* AlOs/a-HfO2 stack: ML-r²SCAN (remark: a learned potential made the glass) unrelaxed Wad 2.6 J/m²
* Ru3Mo/a-Al2O3 stack: ML-r²SCAN (remark: a learned potential made the glass) unrelaxed Wad 1.8 J/m²
* Cu3Ta/a-HfO2 stack: ML-r²SCAN (remark: a learned potential made the glass) unrelaxed Wad 1.5 J/m²
* crystalline HfMoN2/a-Al2O3 stack, interfacial oxygen 4.5 nm⁻²: ML-r²SCAN (remark: a learned potential made the glass) unrelaxed Wad 4.2 J/m²
* C3Mo/a-HfO2 stack: ML-r²SCAN (remark: a learned potential made the glass) unrelaxed Wad 1.6 J/m²
* La3Ta/a-SiO2 stack: ML-r²SCAN (remark: a learned potential made the glass) unrelaxed Wad 2.8 J/m²
* TaTl/a-ZrO2 stack: ML-r²SCAN (remark: a learned potential made the glass) unrelaxed Wad 0.6 J/m²
* Fe/a-HfO2 stack, interfacial oxygen 4.5 nm⁻²: ML-r²SCAN (remark: a learned potential made the glass) unrelaxed Wad 2.8 J/m²